Co (0001)/HfO2 (101) (tetragonal zirconia structure) stack by ML-r²SCAN+rVV10 with HSE06 band edges => electron Schottky barrier 2.47 eV
V (110)/SnO2 (100) (rutile structure) stack by ML-r²SCAN+rVV10 with HSE06 band edges => electron Schottky barrier -0.48 eV
CoAl (110)/SnO2 (110) (rutile structure) stack by ML-r²SCAN+rVV10 with HSE06 band edges => electron Schottky barrier -0.31 eV
Ni (001)/ZnF2 (100) (rutile structure) stack by ML-r²SCAN+rVV10 with HSE06 band edges => electron Schottky barrier 1.85 eV
Co (0001)/Si3N4 (0001) (α-silicon nitride structure) stack by ML-r²SCAN+rVV10 with HSE06 band edges => electron Schottky barrier 3.93 eV
Ir(111) on Li3PO4(010) (lithiophosphate structure) by ML-r²SCAN+rVV10 with HSE06 band edges => electron Schottky barrier 4.75 eV
Mg (0001)/SiO2 (001) (α-cristobalite structure) stack by ML-r²SCAN+rVV10 with HSE06 band edges => electron Schottky barrier 2.45 eV
Ni(001) on Na2O(111) (antifluorite structure) by ML-r²SCAN+rVV10 with HSE06 band edges => electron Schottky barrier 2.51 eV
V (110)/In2O3 (0001) (corundum structure) stack by ML-r²SCAN+rVV10 with HSE06 band edges => electron Schottky barrier -0.74 eV
CoAl (110)/HfSiO4 (100) (zircon structure) stack by ML-r²SCAN+rVV10 with HSE06 band edges => electron Schottky barrier 2.63 eV
Zr (0001)/ZnO (11−20) (wurtzite structure) stack by ML-r²SCAN+rVV10 with HSE06 band edges => electron Schottky barrier -0.20 eV
Hf (0001)/Al2SiO5 (001) (andalusite structure) stack by ML-r²SCAN+rVV10 with HSE06 band edges => electron Schottky barrier 2.73 eV
Al(001) on LaAlO3(11−20) (rhombohedral perovskite structure) by ML-r²SCAN+rVV10 with HSE06 band edges => electron Schottky barrier 1.05 eV
Ta (110)/Y2Si2O7 (110) (thortveitite structure) stack by ML-r²SCAN+rVV10 with HSE06 band edges => electron Schottky barrier 1.84 eV
Ag (001)/SiC (110) (zinc blende structure) stack by ML-r²SCAN+rVV10 with HSE06 band edges => electron Schottky barrier 0.58 eV
Os (0001)/LiYF4 (112) (scheelite structure) stack by ML-r²SCAN+rVV10 with HSE06 band edges => electron Schottky barrier 4.47 eV
In (101)/Ca-terminated CaTiO3 (010) (orthorhombic perovskite structure) stack by ML-r²SCAN+rVV10 with HSE06 band edges => electron Schottky barrier 0.70 eV
Zn (0001)/Ti-terminated PbTiO3 (100) (tetragonal perovskite structure) stack by ML-r²SCAN+rVV10 with HSE06 band edges => electron Schottky barrier 0.76 eV
V(110) on Sr-ended SrHfO3(010) (orthorhombic perovskite structure) by ML-r²SCAN+rVV10 with HSE06 band edges => electron Schottky barrier 1.26 eV
Pt (001)/YF3 (001) (β-YF3 structure) stack by ML-r²SCAN+rVV10 with HSE06 band edges => electron Schottky barrier 5.38 eV
AgMg (110)/SrHfO3 (001) (orthorhombic perovskite structure) stack by ML-r²SCAN+rVV10 with HSE06 band edges => electron Schottky barrier 1.55 eV
Al3Sc (111)/CaTiO3 (001) (orthorhombic perovskite structure) stack by ML-r²SCAN+rVV10 with HSE06 band edges => electron Schottky barrier 0.01 eV
Ni (001)/BeAl2O4 (101) (olivine structure) stack by ML-r²SCAN+rVV10 with HSE06 band edges => electron Schottky barrier 4.55 eV
Pt3Sn (111)/Si-terminated La2SiO5 (010) (X1 oxyorthosilicate structure) stack by ML-r²SCAN+rVV10 with HSE06 band edges => electron Schottky barrier 2.92 eV